# A fitted model's guesses (not simulated directly)

[ML-r²SCAN] Sc3MnCo3Sn2 in P-62m: plasma energy ħω_p = 2.3 eV